Machine-learning estimates, not calculations

## 4H-SiC, Na interstitial neighboring Si on the C site (Na_i–Si_C)
surrogate HSE06 results
pair binding energy (neutral defects, positive = bound): 0.27 eV